rhombohedral indium sulfide (In2S3) [No. 167], V_In migration, ion charge: 3, path: the easiest | ML-r²SCAN on a learned potential's paths | activation energy for migration: 1.15 eV